Predictions of a model fitted to DFT for real and hypothetical materials.

Zn<sub>2</sub>AsP (Pca2<sub>1</sub>, No. 29), point defect V<sub>P</sub> by ML-hybrid DFT (HSE06) (remark: further charges may be stable) => charge-state transition level (+1/0) referenced to the VBM 0.66 eV
β-Ga<sub>2</sub>O<sub>3</sub>(100) contacted by Mo<sub>2</sub>N by ML-r²SCAN with HSE06 band edges (remark: this method failed a lab check) => Schottky barrier Φ<sub>n</sub> 0.45 eV
indium phosphide (InP) (P6<sub>3</sub>mc, No. 186), point defect Eu<sub>In</sub> by ML-r²SCAN+rVV10 with HSE06 band edges (remark: further charges may be stable) => charge-state transition level (0/-1) referenced to the VBM 0.74 eV
film of Cu(111) on zinc blende-type BAs(110) by ML-r²SCAN+rVV10 with HSE06 band edges => Schottky barrier Φ<sub>n</sub> 1.46 eV
zircon-type NbBO<sub>4</sub>(110)/cubic ScNiSb(110) by ML-r²SCAN+rVV10 with HSE06 band edges => barrier height for holes going from NbBO<sub>4</sub> to ScNiSb -3.71 eV
Ti-V-Ga compound Ti<sub>2</sub>VGa<sub>2</sub> (Immm, No. 71) by ML-DFT (r2SCAN) => ω<sub>p</sub> 2.45 eV
PdTe on GaN(10-10) by ML-DFT (r2SCAN) => interface energy E<sub>int</sub> 1.53 J/m²
crystalline W<sub>3</sub>Cd deposited on amorphous HfSiO<sub>4</sub>, interfacial oxygen 4.5 nm⁻² by ML-DFT (r2SCAN) (remark: a learned potential made the glass) => W<sub>sep</sub> (unrelaxed) 1.51 J/m²
Li<sub>2</sub>In<sub>2</sub>GeS<sub>6</sub> (Cc, No. 9) by ML-DFT (r2SCAN) => high-frequency dielectric constant ε<sub>∞</sub> 4.78
magnesium nickel nitride (Mg<sub>2</sub>Ni<sub>21</sub>N<sub>6</sub>) (Fm-3m, No. 225) by ML-DFT (r2SCAN) => modulus of elasticity in shear 78 GPa
Y<sub>3</sub>Tl deposited on amorphous Al<sub>2</sub>O<sub>3</sub>, interfacial oxygen 4.5 nm⁻² by ML-DFT (r2SCAN) (remark: a learned potential made the glass; this method failed a lab check) => gate electrode EWF 3.30 eV
thallium calcium bromide (Tl<sub>2</sub>CaBr<sub>4</sub>) (Pbam, No. 55) by ML-hybrid DFT (HSE06) => estimated band gap E<sub>g</sub> 3.75 eV